Estimates, from a fitted model

Property summary for VPtF5: ML-estimated fusion temperature, 771 K.
% TmNiSi: ML-estimated melting temperature = 1800 K
LaRb3F6 is characterized by a room-temperature ML-estimated melting point T_m of 1209 K.
Bear in mind that Y26Os8In9 [P4/mbm] has an ML-estimated melting point of 1500 K.